Estimates, from a fitted model

Columns: ML-estimated phonon thermal conductivity [W/(m K)]; ML-estimated total thermal conductivity [W/(m K)]
EuMg2As2: 4.9, 4.72
GdAgSn (P63mc): 3.1, 2.20
Ho2Co12P7: 5.1, 3.41
SrZrSb: 3.4, 7.6
CuIn0.34Al0.66Te2: 4.0, 2.66
Ca5Sb6Ga2: 1.2, 1.38
NiGa3: 1.9, 31.7
V3.6Nb0.4Cu3S8: 3.0, 1.83
Ag3SnAs7: 0.9, 0.96
SiSO: 8, 6.9
TbMg2Sb2 (P-3m1, No. 164): 4.4, 3.41
SnBi2Sc2Te7: 0.67, 0.74
In4Cu3Se6S3: 3.0, 1.91
Ca0.784Sr0.196Sn4Sb12.08: 0.8, 6.8
Co0.95Fe0.05Nb0.8Sb: 3.4, 5.2
SnAs2Se6: 1.0, 1.25
In0.3Ga0.7Sb: 8, 7.5
Rh3Ta2Se11: 5.6, 3.66
In0.22Ga0.78Sb: 9, 8.4
Nd0.178La0.712Rh4As12.02: 4.3, 3.41
BaAg2Te2: 0.50, 0.465
Cu0.41Ag0.59InTe2: 1.8, 1.66
Y0.34Dy0.51Zn4Sb12: 1.1, 2.26
FeSi0.84Sn0.16: 7.5, 6.9
YbCd2As2: 2.4, 2.58
Pr0.882Sb0.018Ru4S12: 7.8, 4.41
BiTeO2: 2.6, 4.14
Ta0.774Nb0.086CoSb: 3.0, 3.98
K2SO3: 1.2, 1.45
Tl2GeO3: 1.3, 1.51
CsWCl3 (C2/m, No. 12): 0.9, 0.77
KCoAs: 4.0, 5.9